Estimated by a model fitted to DFT

Fm-3m PbF2(110) on Ama2 Sr2GeSe4(100) was studied in estimated r2SCAN+rVV10, where its work of interfacial separation equals 0.6 J m-2.
SmRh(110) deposited on CrO2(100) was studied in estimated r2SCAN+rVV10, where its work of interfacial separation equals 3.1 J m-2.
Within estimated r2SCAN+rVV10, Ir(111) deposited on Ni2Si(001) is found to have a work of interfacial separation of 4.9 J m-2.
SrCuAs(10-12) deposited on tetragonal ZrO2(101) was studied in estimated r2SCAN+rVV10, where its work of interfacial separation equals 1 J m-2.
TiIr3(110) deposited on Ca3WO6(001) was studied in estimated r2SCAN+rVV10 (remark: this method failed a lab check: work of separation), where its work of interfacial separation equals 2 J m-2.
KF(100) deposited on tetragonal HfO2(100) was studied in estimated r2SCAN+rVV10, where its work of interfacial separation equals 0.8 J m-2.
TiB(101) deposited on Cu2ZnSiS4(010) was studied in estimated r2SCAN+rVV10 (remark: this method failed a lab check: work of separation), where its work of interfacial separation equals 2.5 J m-2.
Within estimated r2SCAN+rVV10, Ti2AlN(0001) deposited on Ga2Te5(100) (remark: this method failed a lab check: work of separation) is found to have a work of interfacial separation of 2.8 J m-2.
Within estimated r2SCAN+rVV10, Al(111) deposited on NiSi(011) is found to have a work of interfacial separation of 2.2 J m-2.
Within estimated r2SCAN+rVV10, BaAg2(011) deposited on SmRh(100) is found to have a work of interfacial separation of 2.1 J m-2.
ScSe(100) deposited on NiSi2(111) was studied in estimated r2SCAN+rVV10, where its work of interfacial separation equals 1.7 J m-2.
Fd-3m Ge(110) on I4/mmm Tb2O2Te(103) was studied in estimated r2SCAN+rVV10, where its work of interfacial separation equals 1 J m-2.
HfRu(100) deposited on SiO2(110) [I-42d] was studied in estimated r2SCAN+rVV10 (remark: this method failed a lab check: work of separation), where its work of interfacial separation equals 3 J m-2.
HoMg(100) deposited on Rh(110) was studied in estimated r2SCAN+rVV10, where its work of interfacial separation equals 4.8 J m-2.
MgPdF6(01-12) deposited on GdGaO3(110) was studied in estimated r2SCAN+rVV10, where its work of interfacial separation equals 2.4 J m-2.
TmIn3(110) deposited on Ca3GeO(121) was studied in estimated r2SCAN+rVV10 (remark: this method failed a lab check: work of separation), where its work of interfacial separation equals 1.5 J m-2.
I41/amd TaBO4(110) on I4/mcm KN3(112) was studied in estimated r2SCAN+rVV10, where its work of interfacial separation equals 0.8 J m-2.
Within estimated r2SCAN+rVV10, P4/mmm CoPt(001) on P-3m1 Sc2C(0001) is found to have a work of interfacial separation of 4 J m-2.
CuSe2(010) deposited on SiO2(001) [I-42d] was studied in estimated r2SCAN+rVV10 (remark: this method failed a lab check: work of separation), where its work of interfacial separation equals 0.9 J m-2.
Within estimated r2SCAN+rVV10, FeCo(110) deposited on Pd4S(100) is found to have a work of interfacial separation of 3.5 J m-2.
MnGa(001) deposited on SnF3(100) was studied in estimated r2SCAN+rVV10 (remark: this method failed a lab check: work of separation), where its work of interfacial separation equals 1.7 J m-2.
Au(111) on Mg-ended MgB2(0001) (aluminium diboride structure) was studied in estimated r2SCAN+rVV10 (remark: this method has passed no lab check, and failed one on pairs that react), where its work of separation (WoS) equals 3 J m-2.
Within estimated r2SCAN+rVV10, ZrB2(10-11) deposited on tetragonal GeO2(110) (remark: this method failed a lab check: work of separation) is found to have a work of interfacial separation of 1.7 J m-2.
Ru(0001) deposited on MoP(10-10) was studied in estimated r2SCAN+rVV10, where its work of interfacial separation equals 4.4 J m-2.
Within estimated r2SCAN+rVV10, P42/mnm IrO2(101) on P-6m2 WN(10-12) is found to have a work of interfacial separation of 4.9 J m-2.
Within estimated r2SCAN+rVV10, Fe3Al(110) deposited on TbN(100) (remark: this method failed a lab check: work of separation) is found to have a work of interfacial separation of 2.6 J m-2.
Within estimated r2SCAN+rVV10, a NiAl(110)/SiO2(100) (rutile structure) stack (remark: this method failed a lab check: a work of adhesion's change between two substrates) is found to have a work of separation (WoS) of 0.3 J m-2.
Within estimated r2SCAN+rVV10, BaNbO3(100) deposited on MnPt(101) is found to have a work of interfacial separation of 2 J m-2.
NdMg2(110) deposited on Ba3SiO5(112) was studied in estimated r2SCAN+rVV10 (remark: this method failed a lab check: work of separation), where its work of interfacial separation equals 1 J m-2.
P4/mbm Mo3B2(201) on P63/mmc NiAs(10-10) was studied in estimated r2SCAN+rVV10, where its work of interfacial separation equals 2.6 J m-2.
Pnma NiGe(101) on P63/mmc NiSb(0001) was studied in estimated r2SCAN+rVV10, where its work of interfacial separation equals 3.2 J m-2.
Within estimated r2SCAN+rVV10, P2O5(100) deposited on SbI3(10-11) is found to have a work of interfacial separation of 0.2 J m-2.